Surrogate-model predictions

- AlTaO₄(010)/RbHoO₂(10-11) interface: ML-predicted r2SCAN+rVV10 work of separation 0.69 J/m²
- P63/mmc LiNbO2(0001) on I-42d CuGaS2(101): ML-predicted r2SCAN+rVV10 work of separation 0.71 J/m²